# Properties predicted by machine learning for real and hypothetical materials (not first-principles results)

With ML-HSE06, we obtain for F replacing O (F_O) in Y2Mo4O15 (space group P21/c) (remark: further charges may be stable) a transition level above valence band (+1/0) of 3.90 eV.

Calculations on Si replacing Ga (Si_Ga) in GaN (space group P63mc) with ML-r2SCAN with HSE06 band edges (remark: further charges may be stable) yield a transition level above valence band (+1/0) of 3.18 eV.

Calculations on the H interstitial (H_i) in Nb3SBr7 (space group P3m1) with ML-DD-RSH-CAM (remark: further charges may be stable) yield a transition level above valence band (+1/0) of 0.88 eV.

With ML-DD-RSH-CAM, we obtain for a F monovacancy (V_F) in Sc2Nb2PdF18 (space group Imm2) (remark: further charges may be stable) a transition level above valence band (+1/0) of 5.21 eV.

Calculations on N replacing O (N_O) in SrO2 (space group Pnma) with ML-HSE06 (remark: further charges may be stable) yield a transition level above valence band (+1/0) of 0.85 eV.

With ML-r2SCAN with HSE06 band edges, we obtain for Al replacing Zn (Al_Zn) in ZnMo2O7 (space group P21) (remark: further charges may be stable) a transition level above valence band (+1/0) of 3.70 eV.

Calculations on Y replacing Ba (Y_Ba) in Ba2Sn (space group Pnma) with ML-r2SCAN with HSE06 band edges (remark: further charges may be stable) yield a transition level above valence band (+1/0) of 0.31 eV.

With ML-r²SCAN, we obtain for P replacing Si (P_Si) in Fe2Si3 (space group P-4c2) (remark: further charges may be stable) a transition level above valence band (+1/0) of 1.16 eV.

Calculations on I replacing Te (I_Te) in AgInTeS (space group Cc) with ML-HSE06 (remark: further charges may be stable) yield a transition level above valence band (+1/0) of 1.16 eV.

Calculations on interstitial S in InAsS4 (space group P-42c) with ML-r2SCAN+rVV10 with HSE06 band edges (remark: further charges may be stable) yield a transition level above valence band (+1/0) of 0.60 eV.

With ML-HSE06, we obtain for antisite Se on the B sublattice (Se_B) in B2Se3 (space group P21/c) (remark: further charges may be stable) a transition level above valence band (+1/0) of 0.83 eV.

Calculations on a Ca interstitial (Ca_i) in CaRuSiSe5 (space group Pca21) with ML-HSE06 (remark: further charges may be stable) yield a transition level above valence band (+1/0) of 1.48 eV.